Neural-network predictions for known or invented materials (not first-principles results):

Ba₈ErTh₂NbRu₄O₂₄ in P6₃/m, #176 | ML-r²SCAN | effective hole mass for density of states calculations: 9.1 m₀
sodium strontium lithium fluoride (NaSr₂LiF₁₂) in Fddd, #70 | ML-r²SCAN | effective hole mass for density of states calculations: 11.1 m₀
P₆H₄Cl₄GaNOTe in P-1, #2 | ML-r2SCAN+rVV10 | effective hole mass for density of states calculations: 4.8 m₀
lead plutonium chloride (PbPuCl₆) in R-3, #148 | ML-r2SCAN+rVV10 | effective hole mass for density of states calculations: 2.13 m₀
LiCoC4O4 in P-43m | ML-r²SCAN | effective hole mass for density of states calculations: 32.6 m₀
Rb3UBi3S8 in R-3m | ML-r2SCAN+rVV10 | effective hole mass for density of states calculations: 12.0 m₀
PbSeO₄ in Cmcm, #63 | ML-r²SCAN | effective hole mass for density of states calculations: 3.39 m₀
Ta9At2Se3IBr6Cl12 in C2/c | ML-r2SCAN+rVV10 | effective hole mass for density of states calculations: 9.4 m₀
Cs3Mg2PaO6 in P-3m1 | ML-r²SCAN | effective hole mass for density of states calculations: 4.5 m₀
francium actinium sulfide (FrAcS₂) in R-3m, #166 | ML-r2SCAN+rVV10 | effective hole mass for density of states calculations: 4.3 m₀
Cs₂KRbBa₄As₄ in P4mm, #99 | ML-r2SCAN+rVV10 | effective hole mass for density of states calculations: 1.67 m₀
Bi₂CoO₃(CrO₄) in Pbcm, #57 | ML-r2SCAN+U+rVV10 | effective hole mass for density of states calculations: 5.8 m₀